These calculated values have been blurred a little, so none is exact

formula & system & functional & result \\
\hline
h-boron nitride & substitutional C impurity at the B site neighboring a vacant B site & approximate HSE06 & (-/2-) charge transition level below the CBM 1.89 eV \\
wurtzite gallium nitride & substitutional C impurity at the Ga site neighboring a substitutional S impurity at the N site & approximate HSE06 & (2+/+) charge transition level below the CBM 0.39 eV \\